Estimates, from a fitted model

Columns: ML-estimated band gap [electronvolts]; ML-estimated Young modulus [gigapascals]; ML-estimated formation enthalpy [eV per atom]; ML-estimated Debye temperature [K]
ordered CdBr0.5I0.5 is 2.39 23 -0.64 128
KAg2PS3.9Se0.1 is 2.87 38 -0.59 218
As2 Fe1 O10 Ti2 is 2.06 120 -2.2 464
Cs0.5K0.5Sn2Br5 is 3.13 20 -1.2 131
Br18 Ce2 K8 O53 is 3.23 27 -0.58 219
SbAs0.75P0.25TeSe2 is 0.83 40 -0.16 179
Mo0.22W0.78S2 (P-6m2) is 2.11 100 -0.9 276
Cs1 Cu3 Ho2 S5 is 2.12 80 -1.4 266
Hg0.4Zn0.6Se is 1.00 59 -0.58 201
P1 Se1 Si1 is 1.89 37 -0.44 226
La3 N1 O1 S2 is 2.52 90 -2.7 274
Nb0.5Te0.5Mo2Se3 is 0.72 78 -0.69 229
CaNiSi0.3Ge1.7O6 is 4.09 150 -2.3 499
Al0.64In0.13Ga0.2116Zn0.0184N is 4.11 260 -1.2 705
Ca3 N4 W1 is 2.79 110 -1.2 389
HgS4SiSr is 3.23 53 -1.2 233
As2 Mg1 O16 Sn3 Zr2 is 4.43 180 -2.4 497
Al0.9In0.1Se is 2.36 42 -0.9 230
CoC2(ON)2 (C2/m) is 3.90 54 -0.49 353
MgCd1.8Zn0.2Te3 is 2.12 37 -0.68 170
Ca3H6Ir is 1.74 90 -0.64 411
Bi1 Rb1 Te2 is 0.58 39 -0.61 157
K2 Se6 Si2 Zn1 is 2.89 30 -1.0 188
Cl6 Hf1 Rb2 (Fm-3m) is 5.26 20 -2.3 161